# A fitted model's guesses (not first-principles results)

β-YF3-type YF3(010) with a Pt(001) overlayer | ML-r2SCAN+rVV10 with HSE06 band edges | ΦBn 4.78 eV
LaPtAu2 (space group P4/mmm) | ML-hybrid DFT (HSE06) | estimated E_gap 0.00 eV
orthorhombic InSiP3 (space group Pnma), nitrogen on the phosphorus site (N_P) | ML-r2SCAN with HSE06 band edges (remark: further charges may be stable) | (+1/0) charge transition level above the VBM 0.01 eV
SiGe(001) covered by HfGa3 | ML-DFT (r2SCAN) | interfacial energy 1.00 J/m2
cubic Lu2Sn2O7 (space group Fd-3m), gallium on the tin site (Ga_Sn) | an ML model of the study of a defect (r2SCAN, against HSE06's band edges, with one trapped carrier's self-interaction removed) (remark: further charges may be stable) | energy of formation of the defect with the Fermi energy at the gap centre, in the growth limit that favours it 0.35 eV
monoclinic Sr3Ta6Bi4O24 (space group P2/c) | ML-DFT (r2SCAN) | K0 106 GPa
Fm-3m SrF2(110) on R3m InSe(0001) | ML-r2SCAN+rVV10 with HSE06 band edges | band offset VBM(film) − VBM(substrate) -3.04 eV
AlGaN2(000-1) covered by Ni3Sb | ML-DFT (r2SCAN) | interfacial energy 1.89 J/m2